Estimated by a model fitted to DFT

Within surrogate r2SCAN+rVV10, NaH (100) [Fm3̄m] on top of K₃OI (100) [Pm3̄m] is found to have an interface separation energy of 0.39 J/m^2.
PtAl (100) [P2₁3] on top of Ag₂O (100) [Pn3̄m] was studied in surrogate r2SCAN+rVV10 (remark: this method failed a lab check: work of separation), where its interface separation energy equals 3.17 J/m^2.
Hf₃AlN (001) [Cmcm] on top of Pd₃B (010) [Pnma] was studied in surrogate r2SCAN+rVV10, where its interface separation energy equals 3.92 J/m^2.
Cd (0001) [P6₃/mmc] on top of Na₃Sb (0001) [P6₃/mmc] was studied in surrogate r2SCAN+rVV10 (remark: this method failed a lab check: work of separation), where its interface separation energy equals 0.55 J/m^2.
Within surrogate r2SCAN+rVV10, VFeSb (110) [F4̄3m] on top of Ba₃As₂O₈ (011̄2) [R3̄m] is found to have an interface separation energy of 1.07 J/m^2.
Within surrogate r2SCAN+rVV10, NbP (103) [I4₁md] on top of Mo (110) [Im3̄m] is found to have an interface separation energy of 4.27 J/m^2.
Within surrogate r2SCAN+rVV10, Ti₆Ge₅ (110) [Ibam] on top of Tc (101̄1) [P6₃/mmc] is found to have an interface separation energy of 4.76 J/m^2.
Within surrogate r2SCAN+rVV10, CuZn (110) on a CaTiO₃ (001) substrate (remark: this method failed a lab check: a work of adhesion's change between two substrates) is found to have a work of interfacial separation per unit area of 0.87 J/m^2.
Within surrogate r2SCAN+rVV10, CrB₄ (001) [Pnnm] on top of RuB₂ (001) [Pmmn] is found to have an interface separation energy of 4.73 J/m^2.
Within surrogate r2SCAN+rVV10, LaRh₂ (110) [Fd3̄m] on top of Hf₅Te₄ (100) [I4/m] is found to have an interface separation energy of 2.03 J/m^2.
Within surrogate r2SCAN+rVV10, TaP (001) [I4₁md] on top of Cu₃Au (110) [Pm3̄m] is found to have an interface separation energy of 3.97 J/m^2.
CuAu (101) on a VB (101) substrate was studied in surrogate r2SCAN+rVV10 (remark: this method has passed no lab check, and failed one on pairs that react), where its work of interfacial separation per unit area equals 3.13 J/m^2.
Within surrogate r2SCAN+rVV10, PbBr₂ (001) [Pnma] on top of K₂Pt (111) [Fm3̄m] is found to have an interface separation energy of 0.58 J/m^2.
Hf (0001) [P6₃/mmc] on top of VB₂ (101̄1) [P6/mmm] was studied in surrogate r2SCAN+rVV10, where its interface separation energy equals 4.96 J/m^2.
Within surrogate r2SCAN+rVV10, YGe (111) [Cmcm] on top of LaCu₂ (101̄1) [P6/mmm] is found to have an interface separation energy of 1.83 J/m^2.
Within surrogate r2SCAN+rVV10, Ta₂B (101) [I4/mcm] on top of YScO₃ (001) [Pnma] (remark: this method failed a lab check: work of separation) is found to have an interface separation energy of 2.48 J/m^2.
Within surrogate r2SCAN+rVV10, Ni₃Sn₄ (100) [C2/m] on top of BiVO₄ (010) [C2/c] (remark: this method failed a lab check: work of separation) is found to have an interface separation energy of 1.28 J/m^2.
Within surrogate r2SCAN+rVV10, Ti₂GaN (0001) [P6₃/mmc] on top of CaCd₂P₂ (101̄1) [P3̄m1] (remark: this method failed a lab check: work of separation) is found to have an interface separation energy of 2.77 J/m^2.
Within surrogate r2SCAN+rVV10, Ru (101̄0) [P6₃/mmc] on top of Mo₂GaC (0001) [P6₃/mmc] is found to have an interface separation energy of 6.05 J/m^2.
Tc (0001) [P6₃/mmc] on top of MoS₂ (0001) [R3m] was studied in surrogate r2SCAN+rVV10 (remark: this method failed a lab check: work of separation), where its interface separation energy equals 1.61 J/m^2.
NbAu₂ (101̄1) [P6/mmm] on top of CdAs₂O₆ (101̄0) [P3̄1m] was studied in surrogate r2SCAN+rVV10 (remark: this method failed a lab check: work of separation), where its interface separation energy equals 2.69 J/m^2.
Within surrogate r2SCAN+rVV10, WN (101̄0) [P6̄m2] on top of YGe₃ (010) [Cmcm] is found to have an interface separation energy of 2.61 J/m^2.
TiSi (001) [Pnma] on top of CoGa₃ (100) [P4₂/mnm] was studied in surrogate r2SCAN+rVV10, where its interface separation energy equals 2.49 J/m^2.
Y₂BiO₂ (101) [I4/mmm] on top of PbTe (111) [Fm3̄m] was studied in surrogate r2SCAN+rVV10 (remark: this method failed a lab check: work of separation), where its interface separation energy equals 0.7 J/m^2.